Rough figures, taken from calculations and perturbed at random

{"compound": "monoclinic HfO2", "system": "(Zr(Hf)–Zr(Hf)) defect complex", "method": "approximate DFT-HSE06", "binding energy (positive if they attract) (Zr_Hf(0) + Zr_Hf(0) → Zr_Hf–Zr_Hf(0)) [eV]": 0.24}